# Predictions of a model fitted to DFT for possibly hypothetical materials (not simulated directly)

When the hexagonal C(0001)/monoclinic As2Te3(001) contact is calculated with ML-r2SCAN+rVV10 with HSE06 band edges (remark: this method failed a lab check), the barrier height ΦBn is 0.32 eV.

When a-MgSiSe (atomic ratio Mg:Si:Se = 19:15:66) is calculated with ML-DFT-r2SCAN (remark: a learned potential made the glass), the static relative permittivity εr is 8.2.

We ran ML-HSE06+D3 on CoPPt in Pbca, No. 61 and found that its estimated energy band gap is 0.00 eV.

When a (01-12)-oriented surface of Bi2S3Sc4SnTi2 in R3m, No. 160 is calculated with ML-DFT-r2SCAN, the work function Φ is 3.83 eV.

When amorphous Ge30As31Te39 is calculated with ML-r2SCAN+rVV10 (remark: a learned potential made the glass), the mass density is 5.23 g/cm3.

When a (131)-oriented surface of Co2Ga3Mg in Cmcm, No. 63 is calculated with ML-DFT-r2SCAN, the surface energy σ is 1.35 J m⁻².

When carbon on the nitrogen site in S4N2 (tetrasulphur dinitride) in P42nm, No. 102 is calculated with an ML model of the study of a defect (r2SCAN+rVV10, against HSE06's band edges) (remark: further charges may be stable), the E_f(defect) at EF = (EV + EC)/2 for the most favorable chemical potentials is 0.89 eV.

We ran ML-DFT-r2SCAN on a-HfO2 with a Ti3Ga overlayer (remark: a learned potential made the glass) and found that its rigid work of separation is 3.42 J m⁻².

When the (11-1) surface of Cs7KH2Cl2F4 in P2/m is calculated with ML-r2SCAN+rVV10, the VBM depth below vacuum is 3.46 eV.

We ran ML-DFT-r2SCAN on AlCuF6 in P-1, No. 2 and found that its conduction-band effective mass is 11.0 m_0.

We ran ML-DFT-r2SCAN on Ag2LaNi2 in I4/mmm, No. 139 and found that its compression modulus is 96 GPa.

When a (10-1)-oriented surface of LaO(OH) (lanthanum hydroxide oxide) in P21/m, No. 11 (from the bulk band edges) is calculated with ML-DFT-HSE06, the VBM depth below vacuum is 6.00 eV.

When VCoSi on 3C-SiC(001) is calculated with ML-DFT-r2SCAN, the interface energy per unit area is 2.58 J m⁻².

When a (201)-oriented surface of Ag2BaGe in Pnma, No. 62 is calculated with ML-DFT-r2SCAN, the surface energy σ is 0.64 J m⁻².

We ran ML-DFT-r2SCAN on Au3La3Pd in Imm2, No. 44 and found that its formation enthalpy is -0.88 eV per atom.

When B2NbV3 in Immm, No. 71 is calculated with ML-DFT-r2SCAN, the plasma energy is 4.15 eV.

We ran ML-DFT-r2SCAN on Na2Y in P63/mmc, No. 194 and found that its bulk resistivity at room temperature is 49 μΩ·cm.

We ran ML-r2SCAN+rVV10 on a-Ti–Ga–Al–Si–O (20.8 at.% Ti, 8.1 at.% Ga, 3.5 at.% Al, 2.8 at.% Si and 64.7 at.% O) (remark: a learned potential made the glass) and found that its ΔE_form is -3.00 eV per atom.

When the cubic SrF2(110)/orthorhombic YScO3(001) heterojunction is calculated with ML-r2SCAN+rVV10 with HSE06 band edges, the VBO (SrF2 relative to YScO3) is -3.90 eV.

We ran ML-r2SCAN+rVV10 on monolayer BiOI on Fe(110) and found that its unrelaxed W_sep is 0.75 J m⁻².

We ran ML-DFT-r2SCAN on Sc2N in P63/mmc and found that its average linear thermal expansion coefficient at 300 K is 7.8 ×10⁻⁶ K⁻¹.

We ran ML-DFT-r2SCAN on KYCdSb4Se9 in Imm2 and found that its compression modulus is 28.1 GPa.

When GaAs0.1875Sb0.8125/Al0.1875Ga0.8125As0.875P0.125 on GaAs(001) is calculated with ML-HSE06 + spin-orbit coupling (remark: this method failed a lab check), the VBO (GaAs0.1875Sb0.8125 relative to Al0.1875Ga0.8125As0.875P0.125) is 1.14 eV.

We ran ML-DFT-HSE06 on YTi4Bi2O12 in C2/c and found that its formation enthalpy is -2.72 eV per atom.

When the dilute limit of Ge doping in Zr (zirconium) in P63/mmc, No. 194 is calculated with ML-DFT-r2SCAN, the solution enthalpy referenced to the pure solute element is -1.07 eV.

We ran ML-DFT-r2SCAN on HfPd4Ga3 in P2 and found that its formation enthalpy is -0.70 eV per atom.

When a-Ga35.2In4.8O60 is calculated with ML-DFT-r2SCAN (remark: a learned potential made the glass), the static relative permittivity εr is 11.8.

When CoNdTl5 in Pn-3m, No. 224 is calculated with ML-DFT-r2SCAN, the shear modulus is 21.2 GPa.

When a (001)-oriented surface of CrGeTm in I4/mmm, No. 139 is calculated with ML-DFT-r2SCAN, the work function Φ is 2.89 eV.

When a-Si–Ti–O–N (29.1 at.% Si, 5.5 at.% Ti, 57.5 at.% O and 7.8 at.% N) is calculated with ML-r2SCAN with HSE06's shift (remark: a learned potential made the glass; this method failed a lab check), the estimated Tauc gap energy ET is 4.22 eV.

When Al on Mn's site in BaMn2O5 in Cmce is calculated with ML-DFT-HSE06 (remark: further charges may be stable), the (0/−1) defect level above the top of the valence band is 0.98 eV.

When AgPt6Ti in P4/mmm, No. 123 is calculated with ML-DFT-r2SCAN, the estimated energy band gap is 0.00 eV.